Formula, Symmetry, System, Theory, Result
As2 Be7 Cd3 Cl6 O12, #9, 300 K, ML-r2SCAN+rVV10, isotopically pure lattice thermal conductivity 1.8 W/(m K)
F5 Hf1 S1 Sn1, #12, 300 K, ML-r2SCAN, isotopically pure lattice thermal conductivity 1.4 W/(m K)
Ag1 Al4 In1 Se8, #5, -, ML-r2SCAN+rVV10, mean κ_lat at 300 K with no phonon–isotope scattering (r2SCAN phonon BTE) 2.4 W/(m K)
Ac2AlP3, Pnma, -, ML-r2SCAN, mean κ_lat at 300 K with no phonon–isotope scattering (r2SCAN phonon BTE) 3 W/(m K)
Ca2SnO4, Pbam, at 300 K, ML-r2SCAN, isotopically pure lattice thermal conductivity 12 W/(m K)
strontium monoselenide, #225, 300 K, ML-r2SCAN+rVV10, isotopically pure lattice thermal conductivity 17 W/(m K)
CaSiO3, I41/a, at 300 K, ML-r2SCAN, isotopically pure lattice thermal conductivity 3.1 W/(m K)
Se2 Si1 Sr4, #122, 300 K, ML-r2SCAN, isotopically pure lattice thermal conductivity 1.4 W/(m K)